Within ML-r2SCAN, a Ti₃Pt₅/InAlP₂ (001) Schottky junction is found to have an interface energy E_int of 0.7 J m-2.